Calculated results with some random noise added

When the La-B pair (La_Hf–B_Si) in zircon-type HfSiO4 is calculated with approximate hybrid DFT (HSE06), the binding energy (positive if they attract) (Fermi level at mid-gap) is 0.21 eV.
We ran approximate hybrid DFT (HSE06) on Na on Mg's site next to interstitial H in MgO (Fm-3m) and found that its transition level above valence band (0/-2) is 5.28 eV.
We ran approximate hybrid DFT (HSE06) on the Nb-La pair (Nb_Ti–La_Sr) in tetragonal SrTiO3 (I4/mcm) (remark: sensitive to the host's soft mode; the perfect host can distort, which the reference lacks) and found that its binding energy (positive if they attract) (Fermi level at mid-gap) is -0.04 eV.
When interstitial F next to interstitial F in diamond-cubic Ge (Fd-3m) is calculated with approximate hybrid DFT (HSE06), the binding energy (positive if they attract) (between neutral defects) is 0.77 eV.